Task: estimate the ML-r²SCAN+rVV10 result for a cubic barium stannate (110)/cubic lithium telluride (111) junction (remark: this method failed a lab check).
Answer: work of separation 0.82 J/m²